crystal & space group & theory & result \\
\hline
GeAsSe & Pnna, #52 & ML-r²SCAN+rVV10 & hole effective mass m$_h$* 1.40 m_e \\
Cs$_2$GeW$_3$O$_{12}$ & C2, #5 & ML-DFT (r2SCAN) & hole effective mass m$_h$* 4.0 m_e \\
Co2In2S5 & P-3c1 & ML-r²SCAN+rVV10 & hole effective mass m$_h$* 2.19 m_e \\
Mg$_3$V$_2$Bi$_2$MoO$_{14}$ & C2/m, #12 & ML-r²SCAN+rVV10 & hole effective mass m$_h$* 3.8 m_e \\
CdZnInOI$_5$ & Pc, #7 & ML-r²SCAN+rVV10, averaged at 300 K & direction-averaged hole mass 1.64 m_e \\
O$_{17}$H$_{21}$N & Pm$\bar{3}$m, #221 & ML-r²SCAN+rVV10 & hole effective mass m$_h$* 25.1 m_e \\
SrZn3GeC3S12 & C2/m & ML-r²SCAN+rVV10 & hole effective mass m$_h$* 1.79 m_e \\
CaAs$_2$S$_2$F$_4$ & I4/mmm, #139 & ML-DFT (r2SCAN) & hole effective mass m$_h$* 0.47 m_e \\
RbNaPo & P4/nmm, #129 & ML-r²SCAN+rVV10 & hole effective mass m$_h$* 1.66 m_e \\
Mn$_3$As$_4$O$_6$F$_6$ & Cm, #8 & ML-DFT (r2SCAN) & hole effective mass m$_h$* 15.6 m_e \\
Fe$_2$V(TaO$_4$)$_3$ & C2/c, #15 & ML-r²SCAN+U & hole effective mass m$_h$* 21.5 m_e \\
LiBa2UTe5 & Cmc21 & ML-r²SCAN+rVV10 & hole effective mass m$_h$* 1.47 m_e \\
CrNb3O9 & C2/c & ML-r²SCAN+U & hole effective mass m$_h$* 16.4 m_e \\
NaCsTiS$_3$ & P2$_1$/m, #11 & ML-DFT (r2SCAN) & hole effective mass m$_h$* 1.51 m_e \\
RaAg2SiSe4 & I222 & ML-r²SCAN+rVV10 & hole effective mass m$_h$* 0.39 m_e \\
Mg$_4$TiZnGa$_2$O$_{10}$ & P2/c, #13 & ML-DFT (r2SCAN) & hole effective mass m$_h$* 2.18 m_e \\
Rb$_3$La$_3$PaSe$_8$ & Pm, #6 & ML-r²SCAN+rVV10 & hole effective mass m$_h$* 33 m_e \\
SrScAgSe$_3$ & P$\bar{6}$m2, #187 & ML-r²SCAN+rVV10 & hole effective mass m$_h$* 0.57 m_e \\
Ba$_7$SrNp$_4$Se$_8$S$_8$ & I$\bar{4}$m2, #119 & ML-r²SCAN+rVV10 & hole effective mass m$_h$* 4.1 m_e \\
NaGaSiSe$_4$ & I$\bar{4}$, #82 & ML-r²SCAN+rVV10 & hole effective mass m$_h$* 1.43 m_e \\
Mn$_7$Fe$_3$ReO$_{14}$ & I4$_1$/a, #88 & ML-r²SCAN+U & hole effective mass m$_h$* 7.2 m_e \\
Na4Ni3MnO8 & P-1 & ML-r²SCAN+U & hole effective mass m$_h$* 3.4 m_e \\
AgPdSbS3 & P212121 & ML-r²SCAN+rVV10 & hole effective mass m$_h$* 1.37 m_e \\
C30H24N4 & P-1 & ML-r²SCAN+rVV10 & hole effective mass m$_h$* 6.8 m_e \\
Pb3HfO8 & P-421m & ML-DFT (r2SCAN) & hole effective mass m$_h$* 2.90 m_e \\
N₅PRb₂TiW & C2/c, No. 15 & ML-DFT (r2SCAN) & hole effective mass m$_h$* 1.13 m_e \\
Ba$_2$SnF$_8$ & C2/m, #12 & ML-DFT (r2SCAN) & hole effective mass m$_h$* 9.1 m_e \\
Cu$_5$H$_{10}$S$_2$O$_2$ & P2$_1$/c, #14 & ML-r²SCAN+rVV10 & hole effective mass m$_h$* 2.74 m_e \\
BaEu(OH)$_2$Cl$_2$ & P3m1, #156 & ML-DFT (r2SCAN) & hole effective mass m$_h$* 28.2 m_e \\
K$_{13}$Na$_2$Al$_6$As$_{10}$N & P6$_3$/mmc, #194 & ML-r²SCAN+rVV10 & hole effective mass m$_h$* 2.37 m_e \\
PbNi(TeO$_4$)$_2$ & R$\bar{3}$, #148 & ML-r²SCAN+U & hole effective mass m$_h$* 5.1 m_e \\
Ag$_2$GeSe$_2$O & Cmc2$_1$, #36 & ML-HSE06 with spin-orbit coupling where it matters, averaged at 300 K, over all directions & average hole effective mass (HSE06) 1.03 m_e \\